CrPdAgF₆ [P-31c] | ML-r2SCAN+U | valence-band hole effective mass: 5.0 m0
InAg₂SbS₄ [Pmn2₁] | ML-r2SCAN+rVV10 | valence-band hole effective mass: 0.93 m0
TaSbBa [F-43m] | ML-r²SCAN | valence-band hole effective mass: 0.85 m0
TaK₂Se₆ [P2₁/c] | ML-r2SCAN+rVV10 | valence-band hole effective mass: 3.00 m0
RaB₂H₆ [R3m] | ML-r2SCAN+rVV10 | valence-band hole effective mass: 1.84 m0
RuAgNa₂F₈ [Cmmm] | ML-r²SCAN | valence-band hole effective mass: 2.57 m0
SbH₄F [P6₃mc] | ML-r2SCAN+rVV10 | valence-band hole effective mass: 1.34 m0
Nb₃YO₆ [P-62m] | ML-r²SCAN | valence-band hole effective mass: 0.64 m0
Rb4MnBr6 [R-3c] | ML-r2SCAN+U+rVV10 | valence-band hole effective mass: 11.2 m0
C₃₄H₃₀N₄S₂ [P-1] | ML-r2SCAN+rVV10 | valence-band hole effective mass: 6.8 m0
TlGeI3 [Pnma] | ML-r2SCAN+rVV10 | valence-band hole effective mass: 0.87 m0
Zn₂P₂S₆ [P-1] | ML-r2SCAN+rVV10 | valence-band hole effective mass: 1.26 m0
Al₂CaO₄ [Ama2] | ML-r²SCAN | valence-band hole effective mass: 2.73 m0
Ra₃LaB₃O₉ [R-3] | ML-r²SCAN | valence-band hole effective mass: 8.8 m0
SrHfIn2NF11 [P-4n2] | ML-r²SCAN | valence-band hole effective mass: 23.0 m0
Mg2Be6TeSe3S4 [I4/mmm] | ML-r2SCAN+rVV10 | valence-band hole effective mass: 0.82 m0